Rough figures, taken from calculations and perturbed at random.

Property: electron barrier from the first layer into the second; system: the In0.9375Ga0.0625As0.5P0.5–In0.9375Al0.0625As0.1875P0.8125 heterointerface, coherently strained to (001)-oriented InP; approximate HSE06 + SOC value: about 0.38 eV.
For the In0.8125Al0.1875As0.875Sb0.125–GaSb heterointerface, coherently strained to (001)-oriented GaSb, the electron barrier from the first layer into the second expected from approximate HSE06 + SOC is 0.41 eV.
With approximate HSE06 + SOC, the electron barrier from the first layer into the second for the AlGaSb (43.75% Al)–InPSb (37.5% Sb) heterointerface, coherently strained to (001)-oriented Al0.4375Ga0.5625Sb is -0.8 eV.
The electron barrier from the first layer into the second that approximate HSE06 + SOC assigns to Al0.5625Ga0.4375As0.6875P0.3125/Ge on Ge(110) (remark: this method failed a lab check: barrier for electrons) is -0.29 eV.
Approximate HSE06 + SOC | the Zn0.5625Cd0.0625Mg0.375S–ZnSeTe (18.75% Te) heterointerface, coherently strained to (110)-oriented GaAs | electron barrier from the first layer into the second | about 0.15 eV
In the case of Hg0.0625Mg0.9375S0.125Se0.875/InP on InP(110) (remark: this method failed a lab check: barrier for electrons), the electron barrier from the first layer into the second from approximate HSE06 + SOC is -0.6 eV.
Within the approximate HSE06 + SOC approximation, the electron barrier from the first layer into the second for the SiSn (12.5% Sn)–SiGe (53.125% Ge) heterointerface, coherently strained to (110)-oriented Si takes the value about 0.3 eV.
For reference, the approximate dielectric-dependent hybrid + SOC electron barrier from the first layer into the second for the β-(Al0.75Ga0.25)2O3–β-Ga2O3 heterointerface, coherently strained to (010)-oriented β-Al1.5In0.25Ga0.25O3 is -1.3 eV.
When the Al0.8125Ga0.1875As0.4375Sb0.5625–AlAsSb (37.5% Sb) heterointerface, coherently strained to (001)-oriented InP is treated with approximate HSE06 + SOC, the electron barrier from the first layer into the second is 0.04 eV.
With the approximate HSE06 + SOC functional, the electron barrier from the first layer into the second for the InAlP (31.25% In)–In0.25Al0.5625Ga0.1875As0.3125P0.6875 heterointerface, coherently strained to (001)-oriented GaAs works out to about 0.01 eV.
The approximate HSE06 + SOC functional places the electron barrier from the first layer into the second for In0.375Ga0.625As0.25P0.75/GaAs on GaAs(001) at about -0.10 eV.
The approximate HSE06 + SOC value of the electron barrier from the first layer into the second for the InAlP (93.75% In)–InAsP (56.25% P) heterointerface, coherently strained to (110)-oriented InP is about -0.38 eV.
